{"compound": "GaSb–GaPSb (Sb fraction 0.9375) heterointerface, coherently strained to (001)-oriented GaSb", "method": "ML-HSE06 + spin-orbit coupling", "remark": "this method failed a lab check", "conduction band offset of GaP0.0625Sb0.9375 with respect to GaSb [eV]": -0.1}
{"compound": "InAs–Hg0.3125Zn0.5625Cd0.125S0.125Se0.875 heterointerface, coherently strained to (110)-oriented InP", "method": "ML-HSE06 + spin-orbit coupling", "remark": "this method failed a lab check", "conduction band offset of Hg0.3125Zn0.5625Cd0.125S0.125Se0.875 with respect to InAs [eV]": 0.0}
{"compound": "In0.875Al0.125As0.8125P0.1875–InP heterointerface, coherently strained to (001)-oriented Al0.8125Ga0.1875Sb", "method": "ML-HSE06 + spin-orbit coupling", "remark": "this method failed a lab check", "conduction band offset of InP with respect to In0.875Al0.125As0.8125P0.1875 [eV]": 0.2}
{"compound": "AlAs–In0.625Al0.0625Ga0.3125As heterointerface, coherently strained to (001)-oriented GaAs0.375Sb0.625", "method": "ML-HSE06 + spin-orbit coupling", "remark": "this method failed a lab check", "conduction band offset of In0.625Al0.0625Ga0.3125As with respect to AlAs [eV]": -0.6}
{"compound": "GaAs0.5625Sb0.4375/In0.4375Al0.5Ga0.0625As0.6875P0.3125 on GaP(110)", "method": "ML-HSE06 + spin-orbit coupling", "remark": "this method failed a lab check", "conduction band offset of In0.4375Al0.5Ga0.0625As0.6875P0.3125 with respect to GaAs0.5625Sb0.4375 [eV]": -0.1}
{"compound": "InGaP (In fraction 0.125)–InAlAs (In fraction 0.125) heterointerface, coherently strained to (110)-oriented GaP", "method": "ML-HSE06 + spin-orbit coupling", "remark": "this method failed a lab check", "conduction band offset of In0.125Al0.875As with respect to In0.125Ga0.875P [eV]": -0.6}
{"compound": "AlAsP (P fraction 0.125)–InAlP (In fraction 0.625) heterointerface, coherently strained to (001)-oriented GaAs", "method": "ML-HSE06 + spin-orbit coupling", "remark": "this method failed a lab check", "conduction band offset of In0.625Al0.375P with respect to AlAs0.875P0.125 [eV]": 0.2}
{"compound": "GeSn (Sn fraction 0.03125)–Ge heterointerface, coherently strained to (001)-oriented Si", "method": "ML-HSE06 + spin-orbit coupling", "remark": "this method failed a lab check", "conduction band offset of Ge with respect to Ge0.96875Sn0.03125 [eV]": 0.0}
{"compound": "AlP–Ge heterointerface, coherently strained to (110)-oriented Si0.5Ge0.5", "method": "ML-HSE06 + spin-orbit coupling", "remark": "this method failed a lab check", "conduction band offset of Ge with respect to AlP [eV]": 0.3}
{"compound": "In0.375Ga0.625As0.5P0.5/In0.5625Al0.4375As on InAs(001)", "method": "ML-HSE06 + spin-orbit coupling", "remark": "this method failed a lab check", "conduction band offset of In0.5625Al0.4375As with respect to In0.375Ga0.625As0.5P0.5 [eV]": 0.2}
{"compound": "SiSn (Sn fraction 0.03125)–SiGe (Ge fraction 0.96875) heterointerface, coherently strained to (001)-oriented Si", "method": "ML-HSE06 + spin-orbit coupling", "remark": "this method failed a lab check", "conduction band offset of Si0.03125Ge0.96875 with respect to Si0.96875Sn0.03125 [eV]": 0.4}
{"compound": "InGaAs (In fraction 0.25)–GaAsSb (Sb fraction 0.25) heterointerface, coherently strained to (001)-oriented In0.34Al0.66As", "method": "ML-HSE06 + spin-orbit coupling", "remark": "this method failed a lab check", "conduction band offset of GaAs0.75Sb0.25 with respect to In0.25Ga0.75As [eV]": 0.2}